Machine-learning estimates, not calculations

h-BN (space group P63/mmc), single Re atom replacing B and one K atom in place of a host B atom side by side / ML-predicted HSE06 / binding energy for K_B(-1) + Re_B(+1) → K_B–Re_B(0): 3.3 eV
zinc-blende AlAs (space group F-43m), complex of F replacing an As atom and a Sb_Al substitution / ML-predicted HSE06 (remark: shallow levels aren't counted) / energy of the +1/0 transition above the valence band top: 0.96 eV